{"compound": "zinc phosphate (Zn3(PO4)2)", "space_group": "P21/c", "method": "ML-r2SCAN", "static dielectric constant": 9.2}
{"compound": "O8Ti3Zr", "space_group": "P2/c", "method": "ML-HSE06", "static dielectric constant": 42.8}
{"compound": "CoCu4O12Re2", "space_group": "P3112", "method": "ML-r2SCAN+U and HSE06", "static dielectric constant": 8.6}
{"compound": "Cu3O12Rb5Ti4", "space_group": "C2/m", "method": "ML-r2SCANh", "static dielectric constant": 13.2}
{"compound": "C15H12N2O4", "space_group": "P-1", "method": "ML-r2SCAN and r2SCAN+rVV10", "static dielectric constant": 4.28}
{"compound": "B3Li5Na4O9", "space_group": "C2/c", "method": "ML-r2SCAN", "static dielectric constant": 7.8}
{"compound": "gadolinium pyrosilicate (Gd2Si2O7)", "space_group": "P-1", "method": "ML-r2SCAN, with HSE06's ε∞", "static dielectric constant": 13.6}
{"compound": "ZnAs2O5", "space_group": "Cmcm", "method": "ML-r2SCAN+U and HSE06", "static dielectric constant": 11.9}
{"compound": "In2N2Sr", "space_group": "R-3m", "method": "ML-r2SCAN", "static dielectric constant": 17.5}
{"compound": "Li2W2O7", "space_group": "P21/c", "method": "ML-r2SCAN", "static dielectric constant": 17.3}
{"compound": "SrPO3F·2H2O", "space_group": "P-1", "method": "ML-r2SCAN and r2SCAN+rVV10", "static dielectric constant": 6.05}
{"compound": "In4PbSe6S2", "space_group": "P-4", "method": "ML-HSEsol", "static dielectric constant": 13.3}
{"compound": "FN3S2SrZr3", "space_group": "Amm2", "method": "ML-r2SCAN", "static dielectric constant": 20.8}
{"compound": "K2Cr2SnS6", "space_group": "C2/m", "method": "ML-r2SCAN", "static dielectric constant": 10.1}
{"compound": "Ag3(SO4)F", "space_group": "P-43m", "method": "ML-r2SCAN", "static dielectric constant": 9.4}
{"compound": "cesium hexabromouranate(IV) (Cs2UBr6)", "space_group": "Fm-3m", "method": "ML-r2SCAN+U and HSE06", "static dielectric constant": 6.27}
{"compound": "Ni(CrO)2(AsO4)2·4H2O", "space_group": "I4/m", "method": "ML-r2SCAN+U and HSE06", "static dielectric constant": 6.7}
{"compound": "AsCrMnO6", "space_group": "P42nm", "method": "ML-r2SCAN+U and HSE06", "static dielectric constant": 13.7}
{"compound": "cadmium pyroarsenate (Cd2As2O7)", "space_group": "C2/m", "method": "ML-r2SCAN", "static dielectric constant": 9.9}
{"compound": "Ga31BiSbAs31", "space_group": "P3m1", "method": "ML-r2SCANh", "static dielectric constant": 13.4}
{"compound": "AgCu2F5", "space_group": "Cmcm", "method": "ML-r2SCAN0", "static dielectric constant": 6.29}
{"compound": "CsInO8W2", "space_group": "P-3m1", "method": "ML-r2SCAN", "static dielectric constant": 6.13}
{"compound": "BCl3F2SSr2", "space_group": "P2/m", "method": "ML-r2SCAN and r2SCAN+rVV10", "static dielectric constant": 6.9}
{"compound": "NiIn2Se4", "space_group": "P-3m1", "method": "ML-r2SCAN+rVV10 and PBEsol+U", "static dielectric constant": 12.2}
{"compound": "AsKPtS2", "space_group": "P-6", "method": "ML-r2SCAN", "static dielectric constant": 10.0}
{"compound": "InNa2Sb3Se9", "space_group": "C2/m", "method": "ML-r2SCAN", "static dielectric constant": 31.4}
{"compound": "Hf2K2O5", "space_group": "C2/m", "method": "ML-r2SCAN0", "static dielectric constant": 9.8}
{"compound": "AlO8TbV2", "space_group": "Imm2", "method": "ML-r2SCAN", "static dielectric constant": 11.7}
{"compound": "Cd2O4Pt", "space_group": "Pm-3n", "method": "ML-r2SCAN", "static dielectric constant": 12.4}
{"compound": "lithium indium telluride (LiInTe2)", "space_group": "I-42d", "method": "ML-HSEsol", "static dielectric constant": 8.6}
{"compound": "BaN10Si7", "space_group": "Pc", "method": "ML-r2SCAN", "static dielectric constant": 11.6}
{"compound": "As3InO9", "space_group": "Cc", "method": "ML-r2SCAN", "static dielectric constant": 6.8}